Machine-learning estimates for materials that may not exist (not calculations):

Q: What does ML-r2SCAN+rVV10 with HSE06 band edges give for a substitutional P impurity at the Se site in Ga4Se3S3 (Pmc2_1) (in the growth that favours it most) (remark: further charges may be stable)?
A: The defect formation energy E^f for a mid-gap Fermi level is 0.67 eV.

Q: What does ML-r2SCAN with HSE06 band edges give for interstitial H in InGaN2 (I-42d) (in the growth that favours it most) (remark: further charges may be stable)?
A: The defect formation energy E^f for a mid-gap Fermi level is 0.53 eV.

Q: What does ML-r2SCAN with HSE06 band edges give for Br on Se's site in La2W2Se9 (P-1) (in the growth that favours it most) (remark: further charges may be stable)?
A: The defect formation energy E^f for a mid-gap Fermi level is 0.61 eV.

Q: What does ML-r2SCAN+rVV10 with HSE06 band edges give for a substitutional O impurity at the P site in CdInPS (R3m) (in the growth that favours it most) (remark: further charges may be stable)?
A: The defect formation energy E^f for a mid-gap Fermi level is 1.35 eV.

Task: estimate the ML-r2SCAN with HSE06 band edges result for an O antisite on the N site in Ti3O3N2 (Cm) (in the growth that favours it most) (remark: further charges may be stable).
Answer: defect formation energy E^f for a mid-gap Fermi level -0.72 eV

Task: estimate the ML-r2SCAN with HSE06 band edges result for interstitial H in YZnAsO (P4/nmm) (in the growth that favours it most) (remark: further charges may be stable).
Answer: defect formation energy E^f for a mid-gap Fermi level 1.74 eV

Q: What does ML-r2SCAN with HSE06 band edges give for a substitutional O impurity at the P site in Si3P4 (P-43m) (in the growth that favours it most) (remark: further charges may be stable)?
A: The defect formation energy E^f for a mid-gap Fermi level is 2.33 eV.

Task: estimate the ML model of the study of a defect (r2SCAN+rVV10, against HSE06's band edges) result for a substitutional Rh impurity at the Sc site in Ba3ScBi3 (Cmce) (remark: further charges may be stable).
Answer: mid-gap defect formation energy in the most favourable chemical-potential limit 2.09 eV

Task: estimate the ML-r2SCAN with HSE06 band edges result for O vacancy in GdAgTi2O6 (Pmc21) (in the growth that favours it most) (remark: further charges may be stable).
Answer: defect formation energy E^f for a mid-gap Fermi level 1.82 eV

Task: estimate the ML model of the study of a defect (r2SCAN, against HSE06's band edges) result for a substitutional Y impurity at the Ca site in Ca2PO3N (Pnma) (remark: further charges may be stable).
Answer: mid-gap defect formation energy in the most favourable chemical-potential limit 0.47 eV

Task: estimate the ML model of the study of a defect (r2SCAN+rVV10, against HSE06's band edges) result for interstitial Co in Cu2HgSiTe3S (Cm) (remark: further charges may be stable).
Answer: mid-gap defect formation energy in the most favourable chemical-potential limit 2.05 eV

Q: What does ML-r2SCAN with HSE06 band edges give for a native Co interstitial in C8H7CoNO5 (P-1) (in the growth that favours it most) (remark: further charges may be stable)?
A: The defect formation energy E^f for a mid-gap Fermi level is 2.62 eV.

Task: estimate the ML-r2SCAN+rVV10 with HSE06 band edges result for a substitutional Li impurity at the Hg site in MgHgCd2S4 (I-42m) (in the growth that favours it most) (remark: further charges may be stable).
Answer: defect formation energy E^f for a mid-gap Fermi level 0.37 eV

Q: What does ML-r2SCAN with HSE06 band edges give for a substitutional Nb impurity at the O site in strontium orthogermanate (Pna2_1) (in the growth that favours it most) (remark: further charges may be stable)?
A: The defect formation energy E^f for a mid-gap Fermi level is 3.88 eV.

Task: estimate the ML-r2SCAN+rVV10 with HSE06 band edges result for Br on Se's site in In6Se7 (P21/m) (in the growth that favours it most) (remark: further charges may be stable).
Answer: defect formation energy E^f for a mid-gap Fermi level 0.24 eV

Q: What does ML-r2SCAN+rVV10 with HSE06 band edges give for a Sr antisite on the Ca site in SrCa4S5 (C2/m) (in the growth that favours it most) (remark: further charges may be stable)?
A: The defect formation energy E^f for a mid-gap Fermi level is 0.08 eV.